Note: every value here is a machine-learned estimate of the named method's result; none was calculated or measured. Some random noise has been added.

The ML-DFT-r2SCAN functional places the best-site segregation energy (interface minus semiconductor interior) for nickel at an interstitial site at the boundary between Si(111) and a film of Yb3Ge5 (remark: an idealized interface) at -0.37 eV.
At the ML-DFT-r2SCAN level, the interface segregation energy (referenced to the dopant inside the semiconductor, negative if the best interface site attracts it) for the zinc interstitial at the interface between Ti3Rh5 and SiGe(100) (remark: an idealized interface) is -2.7 eV.
Within the ML-DFT-r2SCAN approximation, the segregation energy (negative when the best interface site is more stable than a site inside the semiconductor) for Sc3Si5 on Ge(100) with one chlorine atom in an interstitial position at the interface (remark: an idealized interface) takes the value -4.11 eV.
For an interstitial silver atom at the Ni2Ga3/Si(100) interface (remark: an idealized interface), the segregation energy per atom (most stable interface position minus a position inside the semiconductor) at the ML-DFT-r2SCAN level of theory is -2.2 eV.
Modelling the aluminum interstitial at an interface site in the Ta2Ni (relaxed from COD 1524530)/Si(100) stack (remark: an idealized interface) with ML-DFT-r2SCAN, one finds that the bulk-to-interface transfer energy (dopant energy at the best interface site minus that in the semiconductor) is -1.11 eV.
Method: ML-DFT-r2SCAN; property: segregation energy (dopant energy at the best interface site minus that inside the semiconductor); structure: a single nitrogen interstitial at the Si(110) face beneath a layer of YC2 (remark: an idealized interface); value: -2.37 eV.
Method: ML-DFT-r2SCAN; property: interfacial dopant segregation energy; structure: an interstitial zirconium atom at the SiGe(100) face beneath a layer of Lu (remark: an idealized interface); value: about -1.73 eV.
The ML-DFT-r2SCAN data give the segregation energy per dopant atom for the Se_Si substitutional defect at the Si(110) face beneath a layer of Ta5B6 (remark: an idealized interface) as -1.8 eV.
In the case of a single zinc interstitial at the La (fcc)/Si(100) interface (remark: an idealized interface), the minimum segregation energy (interface minus semiconductor interior, at the most favourable site) from ML-DFT-r2SCAN is -2.69 eV.
With the ML-DFT-r2SCAN functional, the bulk-to-interface transfer energy (dopant energy at the best interface site minus that in the semiconductor) for the boron interstitial at the Si(100) face beneath a layer of TiN (remark: an idealized interface) works out to -2.8 eV.
Checked the ML-DFT-r2SCAN interfacial segregation energy for the Ga0.7La0.3O1.5/Si(100) interface with substitutional boron on the Si site (remark: an idealized interface; a learned potential made the glass) and got -0.25 eV.
The ML-DFT-r2SCAN data give the segregation energy (dopant energy at the best interface site minus that inside the semiconductor) for chlorine at an interstitial site where TaSn2 meets SiGe(100) (remark: an idealized interface) as about -2.4 eV.
